# Approximate values from a learned model for real and hypothetical materials

We ran ML-DFT (r2SCAN) on a crystalline NbTaN₂ gate on a-SiO₂ (remark: a learned potential made the glass) and found that its W_sep (unrelaxed) is 0.54 J/m².

When CoSnO₃ [R-3] is calculated with ML-r2SCAN+U, the valence-band hole effective mass is 7.6 m0.

When Mg_Al in LiAlS₂ [P-4m2] (under the most favorable growth conditions for the defect) is calculated with ML-r2SCAN with HSE06 band edges (remark: further charges may be stable), the formation energy with the Fermi level at midgap is 0.20 eV.

When K₃BeGe₄NCl₄O₁₀ [P2₁2₁2₁] is calculated with ML-DFT (r2SCAN), the electron band mass is 5.1 m0.

We ran ML-GW (G₀W₀@HSE06) on CaLaAs₂ [P6₃/mmc] and found that its estimated energy gap is 0.25 eV.

We ran ML-DFT (r2SCAN) on non-crystalline Fe₇₇Cu₁₉P₄ (remark: a learned potential made the glass) and found that its mass density ρ_m is 7.74 g/cm^3.

We ran ML-DFT (r2SCAN) on the (01-12) surface of MnSrF6 [R-3] and found that its ionization energy is 9.30 eV.

When Al3In4Ag7Se12S2 [Cmm2] is calculated with ML-GW (G₀W₀@r2SCAN), the estimated energy gap is 1.54 eV.